# Approximate values from a learned model for known or invented materials (not simulated directly)

| compound | symmetry | method | volume [Å³ per atom] |
|---|---|---|---|
| ZrRu2Te7 | P3 | ML-r2SCAN+rVV10 | 26.3 |
| ZrPd2Sb9 (zirconium palladium antimonide) | R-3m, rhombohedral | ML-r2SCAN | 26.4 |